# Approximate values from a learned model for possibly hypothetical materials

We ran ML-r²SCAN on Ni4Pd3Pt (space group I4/mmm) and found that its modulus of rigidity is 76 GPa.
When RuPd15B8 (space group Cm) is calculated with ML-r²SCAN, the estimated band gap is 0.00 eV.